Neural-network predictions for materials that may not exist:

Calculations on Ru5Se4 [#87] with ML-DFT (r2SCAN) yield a Young's modulus of 154 GPa.